Machine-learning estimates, not calculations

{"compound": "diamond cubic Si", "space_group": "Fd-3m", "system": "substitutional P on the Si sublattice paired with interstitial Cr", "method": "surrogate HSE06", "remark": "shallow levels aren't counted", "CBM-referenced depth of ε(+2/+1) [eV]": 0.57}